Estimates, from a fitted model

Columns: ML-estimated band gap [electron volts]; ML-estimated bulk modulus [GPa]; ML-estimated electronic dielectric constant
In0.1Co2.9O4 (Fd-3m) is 1.5 217 6.9
Gd4Al7Cu5ClO21 is 2.3 153 4.5
CeFe0.94Sc0.06O3 is 1.8 169 5.8
HMgN0.92P0.08 is 3.4 45.6 3.3
Ge0.9Mg2Sn0.1 is 0.60 53 15
Mg0.04Ni0.96O is 3.8 191 5.2
YbCs2LiCl6 is 4.1 22.5 2.7
ZnSn0.99Cu0.01As2 is 0.67 61 13